Machine-learning estimates, not calculations

Calculations on the Se–Be complex (Se_O–Be_Hf) in monoclinic hafnium oxide with estimated HSE06 hybrid DFT yield a binding energy (positive if they attract) (Be_Hf(-2) + Se_O(+2) → Be_Hf–Se_O(0)) of 3.34 eV.